In place of calculations or measurements, all entries below give a machine-learned model's estimate of what the named method would yield. Some random noise has been added.

The interfacial work of separation (both surfaces relaxed, impurity retained by the one that binds it more strongly) obtained with estimated r²SCAN+rVV10 for the RuAl (110)/Sr-ended SrHfO3 (101) interface after the addition of S at a dose of 7.5e14 cm^-2 (remark: this method failed a lab check: a work of adhesion's change between two substrates) is 0.68 J/m^2.
In the case of the Mo (110)/Ta3N5 (110) interface with an amount of S equivalent to 3/4 ML (remark: this method failed its lab check), the relaxed work of separation (impurity left on the energetically preferred surface) from estimated r²SCAN+rVV10 is 0.4 J/m^2.
In estimated DFT (r2SCAN), the separation energy per unit area (after relaxation, impurity kept on the side that minimizes the energy) associated with Nb (110) in contact with Ru-ended RuSi (111) across an interface containing a sheet density of 2.6e14 Cl atoms per cm² (remark: not checked against measurements) is 2.13 J/m^2.
With estimated r²SCAN+rVV10, the work of separation (relaxed, with the impurity staying on whichever surface gives the lower energy) for the Sn (100)/B-ended ScB2 (11-21) stack with Zr at 12.4 atoms per nm² between the layers (remark: this method has passed no lab check, and failed one on pairs that react) is 2.9 J/m^2.
